At the ML-DFT-r2SCAN level, Rb2Rh2US6 (C2/m) shows a predicted band-gap energy of 0.56 eV. According to ML-DFT-r2SCAN, AgNiAs (P-43m) has a predicted band-gap energy of 0.00 eV. According to ML-DFT-r2SCAN, MgVBO4 (Cmcm) has a predicted band-gap energy of 0.94 eV. At the ML-DFT-r2SCAN level, Ru2NiZn (P-1) shows a predicted band-gap energy of 0.00 eV.